Estimates from a network trained on simulations for known or invented materials (not first-principles results).

ML-HSE gives a vacant F site in orthorhombic CoKF4 (space group No. 62) (remark: further charges may be stable) a transition level above valence band (0/-1) of 4.3 eV.
ML-r2SCAN+rVV10 with HSE06 band edges predicts that Mg on Cu's site in Cu2WS4 (space group I-42m) (remark: further charges may be stable) has a transition level above valence band (0/-1) of 2.3 eV.
ML-r2SCAN with HSE06 band edges gives C at the As position in rhombohedral GaZnAsS (space group No. 160) (remark: further charges may be stable) a transition level above valence band (0/-1) of 0.0 eV.
ML-HSE predicts that an As self-interstitial in tetragonal SnZnAs2 (space group No. 122) (remark: further charges may be stable) has a transition level above valence band (0/-1) of 0.8 eV.
ML-r2SCAN with HSE06 band edges gives Pm at the Ge position in tetragonal ordered Ge0.25Si0.75 (space group No. 115) (remark: further charges may be stable; 4f levels left out) a transition level above valence band (0/-1) of 0.3 eV.
ML-HSE gives a P-on-Tl antisite defect in triclinic ordered Al0.75Ga0.25TlP2 (space group No. 1) (remark: further charges may be stable) a transition level above valence band (0/-1) of 1.5 eV.
ML-HSE predicts that Au on Sb's site in TmPtSb (space group F-43m) (remark: further charges may be stable; 4f levels left out) has a transition level above valence band (0/-1) of 0.1 eV.
ML-r2SCAN+rVV10 with HSE06 band edges gives Sn at the Ti position in hexagonal TiO2 (space group No. 194) (remark: further charges may be stable) a transition level above valence band (0/-1) of 3.6 eV.